Values estimated by a neural network for known or invented materials.

1. amorphous Nb-C (23 at.% C, balance Nb, 2.449 g/cc): ML-r2SCAN+rVV10 (remark: a learned potential made the glass) formation energy E_f 0.0 eV per atom
2. TaMnPt2 [P4/mmm]: ML-DFT (r2SCAN) estimated Eg 0.0 eV